Learned estimates of DFT results for possibly hypothetical materials (not simulated directly):

ML-r²SCAN run on cubic Pt2Zn3W (Fd-3m), neutral missing Pt atom, Pt-rich finished: defect formation enthalpy ΔHf = 1.83 eV
ML-r2SCAN+rVV10 run on monoclinic Ga2AlP3 (Cc), neutral missing Ga atom, Ga-rich finished: defect formation enthalpy ΔHf = 4.84 eV
ML-r²SCAN run on tetragonal La5IrIn (P4/mmm), neutral missing In atom, In-rich finished: defect formation enthalpy ΔHf = 2.33 eV
ML-r²SCAN run on KGa (Pnma), neutral K vacancy, K-rich finished: defect formation enthalpy ΔHf = 1.05 eV
ML-r2SCAN+U run on trigonal SrMnSeO6 (P312), neutral missing Mn atom, Mn-rich finished: defect formation enthalpy ΔHf = 10.25 eV
ML-r2SCAN+rVV10 run on monoclinic S2F6CaN8O4 (C2/c), neutral missing F atom, F-rich finished: defect formation enthalpy ΔHf = 3.45 eV
ML-r²SCAN run on rhombohedral Fe5Ag2C3 (R-3m), neutral missing C atom, C-rich finished: defect formation enthalpy ΔHf = 0.50 eV
ML-r²SCAN run on hexagonal FeCoSi (P-62m), neutral missing Si atom, Si-rich finished: defect formation enthalpy ΔHf = 2.03 eV
ML-r²SCAN run on monoclinic ScBiO3, neutral missing O atom, O-rich finished: defect formation enthalpy ΔHf = 4.31 eV
ML-r²SCAN run on monoclinic Cu3GeO2(NbO4)2 (P21/m), neutral missing Ge atom, Ge-rich finished: defect formation enthalpy ΔHf = 7.79 eV
ML-r²SCAN run on orthorhombic SnMnBO4 (Imma), neutral missing O atom, O-rich finished: defect formation enthalpy ΔHf = 3.99 eV
ML-r2SCAN+rVV10 run on orthorhombic YCdInS4 (Imma), neutral missing S atom, S-rich finished: defect formation enthalpy ΔHf = 2.85 eV
ML-r²SCAN run on trigonal CdZn3S4 (P3m1), neutral missing S atom, S-rich finished: defect formation enthalpy ΔHf = 2.59 eV
ML-r2SCAN+rVV10 run on tetragonal La3AlSb4 (I-42m), neutral missing La atom, La-rich finished: defect formation enthalpy ΔHf = 4.87 eV
ML-r²SCAN run on orthorhombic neodymium cobaltate (NdCoO3) (Pnma), neutral missing O atom, O-rich finished: defect formation enthalpy ΔHf = 3.50 eV
ML-r²SCAN run on tetragonal Mg2CdZnTe4 (I-42m), neutral missing Zn atom, Zn-rich finished: defect formation enthalpy ΔHf = 3.21 eV
ML-r²SCAN run on monoclinic MgIn2Fe2Cu2S7 (C2/c), neutral missing Cu atom, Cu-rich finished: defect formation enthalpy ΔHf = 0.53 eV
ML-r2SCAN+rVV10 run on rhombohedral PbGeTe2 (R3m), neutral missing Ge atom, Ge-rich finished: defect formation enthalpy ΔHf = 0.22 eV
ML-r2SCAN+rVV10 run on rhombohedral LiScSe2 (R-3m), neutral missing Se atom, Se-rich finished: defect formation enthalpy ΔHf = 4.34 eV
ML-r²SCAN run on hexagonal Sm2Ru12P7 (P-6), neutral missing P atom, P-rich finished: defect formation enthalpy ΔHf = 3.91 eV
ML-r²SCAN run on trigonal Zr6Pd2O (P3m1), neutral missing Pd atom, Pd-rich finished: defect formation enthalpy ΔHf = 2.60 eV
ML-r²SCAN run on rhombohedral BaGeN2 (R3), neutral missing N atom, N-rich finished: defect formation enthalpy ΔHf = 1.99 eV
ML-r²SCAN run on hexagonal NbAu2 (P6/mmm), neutral missing Au atom, Au-rich finished: defect formation enthalpy ΔHf = 1.50 eV
ML-r²SCAN run on trigonal ZrNiO3 (P-3), neutral missing Zr atom, Zr-rich finished: defect formation enthalpy ΔHf = 14.12 eV
ML-r2SCAN+rVV10 run on BiSn4Te3 (I4/mmm), neutral Sn vacancy, Sn-rich finished: defect formation enthalpy ΔHf = 0.06 eV
ML-r²SCAN run on orthorhombic La4GeN2 (Cmcm), neutral missing N atom, N-rich finished: defect formation enthalpy ΔHf = 3.42 eV
ML-r²SCAN run on triclinic Ti2CN4 (P1), neutral missing C atom, C-rich finished: defect formation enthalpy ΔHf = 1.73 eV
ML-r2SCAN+U run on orthorhombic NaAgCO3 (Ibca), neutral missing C atom, C-rich finished: defect formation enthalpy ΔHf = 6.32 eV
ML-r²SCAN run on YHfCN (P4/mmm), neutral Y vacancy, Y-rich finished: defect formation enthalpy ΔHf = 6.97 eV
ML-r²SCAN run on MnP-type chromium arsenide, neutral missing As atom, As-rich finished: defect formation enthalpy ΔHf = 2.54 eV
ML-r²SCAN run on orthorhombic K2CaS2 (Immm), neutral missing S atom, S-rich finished: defect formation enthalpy ΔHf = 4.88 eV
ML-r²SCAN run on ScNb (P21/m), neutral Sc vacancy, Sc-rich finished: defect formation enthalpy ΔHf = 2.36 eV